crystal	space group	theory	remark	top zone-centre optical mode [cm^-1]
Ba4RuH10	Cmmm	ML-r²SCAN	without LO-TO splitting	1591
BeAl2C2	P-4m2	ML-r²SCAN	without LO-TO splitting	863
Fe9Bi3Sb3Ru2S18O12	P-1	ML-r2SCAN+U	without LO-TO splitting	685
SrTa4Zn6SbO18	Pnma	ML-r2SCAN+U	without LO-TO splitting	835